# Approximate values from a learned model for possibly hypothetical materials

1. Ga0.6875Al0.3125As/Ga0.625In0.375P heterojunction (substrate: In0.3125Ga0.6875P(110)): ML-HSE06 with spin–orbit coupling (remark: this method failed a lab check) valence band offset of the first layer with respect to the second layer 0.37 eV
2. Sr2MgPtO6 [P21/c]: ML-r²SCAN B0 139 GPa
3. orthorhombic CrB(010)/rhombohedral BaSnF6(11-20) interface: ML-r2SCAN+rVV10 (remark: this method failed a lab check) work of separation 1.43 J/m2
4. V12Ge3Sb [Pmmm, #47]: ML-OFR2 estimated energy band gap 0.00 eV
5. ordered W0.5Mo0.5Se2 [Amm2, #38], v_Se center: ML-DD-RSH-CAM (remark: further charges may be stable) (0/-1) defect level above the top of the valence band 0.87 eV
6. P6/mmm AlB2(10-12) on P4/nmm SnO(001): ML-r2SCAN+rVV10 with HSE06 band edges (remark: this method failed a lab check) ΦBn -0.17 eV
7. AlPoI [Pmn2_1, #31]: ML-r2SCAN and r2SCAN+rVV10 optical dielectric constant 5.83
8. La4Ni [Fdd2]: ML-r²SCAN ħω_p 1.81 eV
9. amorphous Ag27Sb12Al61: ML-r2SCAN with HSE06's shift (remark: a learned potential made the glass; this method failed a lab check) estimated Tauc gap 1.72 eV
10. β-In0.5Al1.5O3/β-Al0.25In0.5Ga1.25O3 heterojunction (substrate: β-AlGaO3(010)): an ML model of a dielectric-dependent hybrid with spin–orbit coupling (remark: this method failed a lab check) valence band offset of the first layer with respect to the second layer -0.40 eV
11. Ru3Sb on a ZrO2 substrate: ML-r²SCAN (remark: a learned potential made the glass) work of adhesion Wad for rigid separation 0.55 J/m2
12. PbBa3Se4 [Pm], temperature: 300: ML-r2SCAN+rVV10 direction-averaged phonon thermal conductivity of the isotopically pure crystal at 300 K from the Boltzmann transport equation with r2SCAN 1.46 W/m-K
13. Sr4Nb2O9 [P6_3/m, #176], N_O center: ML-HSE06 (remark: further charges may be stable) (0/-1) defect level above the top of the valence band 2.07 eV
14. BaBiO2Br [Cmcm], (010) surface: ML-r2SCAN+rVV10 ionization potential (IP) 6.13 eV
15. β-AlGaO3/β-Al0.75In0.5Ga0.75O3 on β-Al0.25In0.25Ga1.5O3(001): an ML model of a dielectric-dependent hybrid with spin–orbit coupling (remark: this method failed a lab check) valence band offset of the first layer with respect to the second layer -0.18 eV
16. amorphous aluminum silicon yttrium oxide (Al0.66Si0.31Y0.03O1.655): an ML model of a learned potential density (d) 2.76 g/cm³
17. TiWN (110) [P4/nmm, #129]: ML-PBEsol WF 4.14 eV
18. Ga3O3N [Pm]: ML-r²SCAN effective mass of holes 2.91 mₑ
19. RbCdRhCl6 [P312, #149]: ML-HSE06 estimated energy band gap 3.64 eV
20. Pb0.5Sr0.5TiO3/KNb0.5Ta0.5O3 heterojunction (substrate: SrTiO3(001)): an ML model of a dielectric-dependent hybrid with spin–orbit coupling (remark: this method failed a lab check) valence band offset of the first layer with respect to the second layer 1.23 eV
21. Zn2MnO4 (110) [P4_122, #91]: ML-r²SCAN ionization potential (IP) 5.92 eV
22. ordered GaAs0.8P0.2 [I-4m2, #119]: ML-r²SCAN shear modulus of elasticity 50 GPa
23. Sc2NiSb2 [R3m, #160]: ML-r2SCAN+rVV10 shear modulus of elasticity 55 GPa
24. Cs6U5O12(SbO4)4 [P-1, #2]: ML-HSE06 estimated energy band gap 3.74 eV
25. Zr2Mg3Tl3 [R-3m]: ML-r²SCAN shear modulus of elasticity 32.5 GPa
26. vanadium pentasulfide [Cm, #8]: ML-r2SCAN+U shear modulus of elasticity 16.9 GPa
27. film of cubic ErAuSn(110) on monoclinic Nb2O5(100): ML-r2SCAN+rVV10 with HSE06 band edges (remark: 4f levels left out) valence band offset of the film with respect to the substrate 3.95 eV
28. Ge5As2Te8 [P-3m1], Te migration by the vacancy mechanism, path: the easiest: ML-r2SCAN+rVV10 on a learned potential's paths E_mig 1.07 eV
29. Mn3Ir [I4/mmm]: ML-r²SCAN estimated energy band gap 0.00 eV
30. YB12 on Si(001): ML-r²SCAN interface energy 1.57 J/m2
31. film of cubic Ba2MgWO6(110) on tetragonal Zn3P2(101), coincidence cell 2: ML-r2SCAN+rVV10 with HSE06 band edges valence band offset of the film with respect to the substrate -3.41 eV
32. Zr9Ti4Se [P6_3/mmc, #194], interstitial Se diffusion, path: the easiest: ML-r2SCAN on a learned potential's paths E_mig 1.67 eV